Surrogate-model predictions

ML-predicted r²SCAN+rVV10 run on C2/m TaSb2(10-1) on P63/mmc Ta3AlC2(0001) finished: work of separation = 2.46 J/m²
ML-predicted r²SCAN+rVV10 run on I4/mmm La2BiO2(101) on Pm-3m PrCd(100) finished: work of separation = 2.02 J/m²
ML-predicted r²SCAN+rVV10 run on rhombohedral Y2C(0001)/trigonal TiTe2(0001) interface finished: work of separation = 2.55 J/m²
ML-predicted r²SCAN+rVV10 run on antiperovskite Ti3InN(100)/rhombohedral RbDyS2(0001) interface (remark: this method failed a lab check: work of separation) finished: work of separation = 0.29 J/m²
ML-predicted r²SCAN+rVV10 run on Pm-3m TiTc(100) on I4/mmm Sr3Ti2O7(001) (remark: this method failed a lab check: work of separation) finished: work of separation = 1.44 J/m²
ML-predicted r²SCAN+rVV10 run on α2-Ti3Al(10-10)/orthorhombic CaBr2(100) interface (remark: this method failed a lab check: work of separation) finished: work of separation = 0.82 J/m²
ML-predicted r²SCAN+rVV10 run on R-3c TeO3(01-12) on Cmce KO(111) finished: work of separation = 1.46 J/m²
ML-predicted r²SCAN+rVV10 run on hcp Os(10-11)/hexagonal SrP(10-10) interface (remark: this method failed a lab check: work of separation) finished: work of separation = 2.92 J/m²